Surrogate-model predictions

Within ML-predicted r²SCAN+rVV10, a rhombohedral Al2O3 (0001)/trigonal Ge2Sb2Te5 (0001) junction is found to have a work of separation of 0.41 J/m2. Within ML-predicted r²SCAN+rVV10, a tetragonal Sn (100)/orthorhombic CaZrO3 (001) junction (remark: this method failed a lab check: work of separation) is found to have a work of separation of 0.68 J/m2. a MoSi2-type TaNi2 (001)/post-perovskite CaPtO3 (010) junction was studied in ML-predicted r²SCAN+rVV10 (remark: this method failed a lab check: work of separation), where its work of separation equals 3.45 J/m2. Within ML-predicted r²SCAN+rVV10, a bcc W (100)/cubic HfRu (110) junction is found to have a work of separation of 5.28 J/m2. a tetragonal Cr5B3 (112)/hexagonal AuSn (0001) junction was studied in ML-predicted r²SCAN+rVV10, where its work of separation equals 3.31 J/m2. a L10 MnPt (001)/cubic Ba3SnO (100) junction was studied in ML-predicted r²SCAN+rVV10, where its work of separation equals 1.88 J/m2. Within ML-predicted r²SCAN+rVV10, an orthorhombic Pd3Te2 (010)/fcc Au (110) junction is found to have a work of separation of 1.99 J/m2. Within ML-predicted r²SCAN+rVV10, K(110) on WC-ended W2C(110) (ζ-Fe2N structure) (remark: this method has passed no lab check, and failed one on pairs that react) is found to have a work of separation of 1.28 J/m2. a MAX-phase Zr2InN (0001)/tetragonal Sr2TiO4 (110) junction was studied in ML-predicted r²SCAN+rVV10 (remark: this method failed a lab check: work of separation), where its work of separation equals 1.82 J/m2. a TiO2 (110) (P42/mnm)/tetragonal Sr4P2O (110) junction was studied in ML-predicted r²SCAN+rVV10, where its work of separation equals 1.01 J/m2. a fcc Cu (110)/orthorhombic Pd7Se4 (110) junction was studied in ML-predicted r²SCAN+rVV10, where its work of separation equals 2.65 J/m2. Within ML-predicted r²SCAN+rVV10, a tetragonal CuAl2 (211)/α2-Ti3Al (0001) junction is found to have a work of separation of 3.61 J/m2. P63/mmc Sr(10-10) on P2/c GdTaO4(11-1) was studied in ML-predicted r²SCAN+rVV10 (remark: this method failed a lab check: work of separation), where its work of separation equals 1.14 J/m2. a hexagonal Ti2GaC (0001)/hexagonal GaN (10-10) junction was studied in ML-predicted r²SCAN+rVV10 (remark: this method failed a lab check: work of separation), where its work of separation equals 4.04 J/m2. Al3Sc (111)/FeB-type TiSi (110) was studied in ML-predicted r²SCAN+rVV10 (remark: this method has passed no lab check, and failed one on pairs that react), where its work of separation equals 2.29 J/m2. a C15 NdPt2 (110)/tetragonal CuGaSe2 (110) junction was studied in ML-predicted r²SCAN+rVV10 (remark: this method failed a lab check: work of separation), where its work of separation equals 1.81 J/m2.